Estimated by a model fitted to DFT

* Pm-3m YMg(100) on P4/nmm ThOS(001): ML-estimated r²SCAN+rVV10 (remark: this method failed a lab check: work of separation) ideal work of separation (W_sep) 1.7 J/m^2
* P-3m1 NiTe2(0001) on Fdd2 Ag2O3(010): ML-estimated r²SCAN+rVV10 (remark: this method failed a lab check: work of separation) ideal work of separation (W_sep) 2.6 J/m^2
* film of β-ThCl4(101) on cubic InP(110): ML-estimated r²SCAN+rVV10 ideal work of separation (W_sep) 0.3 J/m^2
* Pm-3m HfIr3(100) on Fm-3m LiCl(100): ML-estimated r²SCAN+rVV10 (remark: this method failed a lab check: work of separation) ideal work of separation (W_sep) 0.7 J/m^2
* film of cubic LaRh2(110) on B2 PrMg(100): ML-estimated r²SCAN+rVV10 ideal work of separation (W_sep) 3.1 J/m^2
* film of CrB-type NiB(111) on rhombohedral SbI3(10-11): ML-estimated r²SCAN+rVV10 (remark: this method failed a lab check: work of separation) ideal work of separation (W_sep) 0.6 J/m^2
* HfC(001) covered by Be(0001): ML-estimated r²SCAN+rVV10 (remark: this method has passed no lab check, and failed one on pairs that react) separation work 2.1 J/m^2
* film of tetragonal BaZrN2(001) on tetragonal LaOCl(001): ML-estimated r²SCAN+rVV10 ideal work of separation (W_sep) 0.5 J/m^2
* film of tetragonal CoSn2(100) on cubic Co2MnSi(110): ML-estimated r²SCAN+rVV10 ideal work of separation (W_sep) 2.2 J/m^2
* TaC(110) covered by Ti(0001): ML-estimated r²SCAN+rVV10 (remark: this method has passed no lab check, and failed one on pairs that react) separation work 5.8 J/m^2
* film of tetragonal MoO2(100) on hexagonal NbSi2(0001): ML-estimated r²SCAN+rVV10 ideal work of separation (W_sep) 2.2 J/m^2
* film of trigonal La2O3(0001) on rhombohedral CrGeTe3(0001): ML-estimated r²SCAN+rVV10 ideal work of separation (W_sep) 0.5 J/m^2